At the ML-DFT-r2SCAN level, TlAg3O2 in No. 60 shows an average electron effective mass of 0.75 m_0.
At the ML-r2SCAN+rVV10 level, a (20-1)-oriented CuV2Te4 surface in No. 12 shows a work function Φ of 4.96 eV.
At the ML-r2SCAN+rVV10 with HSE06 band edges level, Mo (110) on top of rock salt-structured MgO (110) shows an n-type Schottky barrier height of 2.58 eV.
At the ML-DFT-r2SCAN level, CuPSe in No. 62 shows an estimated band gap Eg of 0.00 eV.
According to ML-DFT-HSE06, K4Ga3YS8 in No. 166 has an estimated band gap Eg of 2.73 eV.
At the ML-DFT-r2SCAN level, CsGaTe2 in No. 140 shows a shear elastic modulus of 10.5 GPa.
At the ML-DFT-r2SCAN level, the Ta3Sb/SiGe (100) metal-semiconductor junction shows an interface energy E_int of 0.94 J m-2.
At the ML-DFT-r2SCAN level, LaAuSi2 in No. 63 shows a plasma energy of 3.75 eV.